{"compound": "amorphous strontium-germanium-tellurium-selenium (9 at.% Sr, 27 at.% Ge, 29 at.% Te and 35 at.% Se)", "method": "ML-r2SCAN", "remark": "a learned potential made the glass", "zero-frequency dielectric constant": 16}
{"compound": "a-Zr11.1Ta9.2Te6Ge5.4O68.2", "method": "ML-r2SCAN", "remark": "a learned potential made the glass", "zero-frequency dielectric constant": 17}
{"compound": "a-Bi28.6Zr6.9Hf2.7O61.9", "method": "ML-r2SCAN", "remark": "a learned potential made the glass", "zero-frequency dielectric constant": 26}
{"compound": "a-Zn38Y10.7O45.6N5.6", "method": "ML-r2SCAN", "remark": "a learned potential made the glass", "zero-frequency dielectric constant": 15}
{"compound": "amorphous germanium-arsenic-tellurium-selenium (25 at.% Ge, 12 at.% As, 16 at.% Te and 47 at.% Se)", "method": "ML-r2SCAN", "remark": "a learned potential made the glass", "zero-frequency dielectric constant": 12}
{"compound": "a-Si38.4Al2.9O13.5N45.2", "method": "ML-r2SCAN", "remark": "a learned potential made the glass", "zero-frequency dielectric constant": 8}
{"compound": "a-Te14Ta13.1Ge4O68.8", "method": "ML-r2SCAN", "remark": "a learned potential made the glass", "zero-frequency dielectric constant": 18}
{"compound": "a-B15.4Ti12.6Si7.9O64.1", "method": "ML-r2SCAN", "remark": "a learned potential made the glass", "zero-frequency dielectric constant": 8}
{"compound": "amorphous Hf48Sr24Si22Zr6 oxide", "method": "ML-r2SCAN", "remark": "a learned potential made the glass", "zero-frequency dielectric constant": 13}
{"compound": "a-Hf31.1Lu8.8O30.1N30.1", "method": "ML-r2SCAN", "remark": "a learned potential made the glass", "zero-frequency dielectric constant": 23}
{"compound": "a-In32.6W3.1Mg3.1O61.2", "method": "ML-r2SCAN", "remark": "a learned potential made the glass", "zero-frequency dielectric constant": 17}
{"compound": "a-Si14Nb13.7Hf3.4O68.9", "method": "ML-r2SCAN", "remark": "a learned potential made the glass", "zero-frequency dielectric constant": 10}